Approximate values from a learned model for possibly hypothetical materials:

ML-r²SCAN on a learned potential's paths gives Pt(i) diffusion in CoPt2Al (space group P6222) (path: the easiest) a migration barrier of 0.56 eV.

ML-r²SCAN with HSE06 band edges gives N on the O site (N(O)) in LaTaPtS4O18 (space group Pca21) (remark: further charges may be stable) a transition level above valence band (0/-1) of 2.21 eV.